A fitted model's guesses for real and hypothetical materials:

Crystal, Space group, Functional, Reflectivity (650 nm) [%]
CuTiGeSi, P4/nmm, ML-r²SCAN, 54.0
Bi₇Cu₃, C2/m, ML-r²SCAN, 72.4
CoMg₂La, Cmcm, ML-r²SCAN, 59.7
La₃Se₂Ga₄, C2/m, ML-r²SCAN, 44.3
Hf2Au6Fe, C2/m, ML-r²SCAN, 52.7
MnFe5Al2, P-4m2, ML-r²SCAN, 55.6
La₅SiAs₄, I4/m, ML-r2SCAN+rVV10, 30.8
Mg₈SnGeAu₃, P4̄2m, ML-r²SCAN, 61.7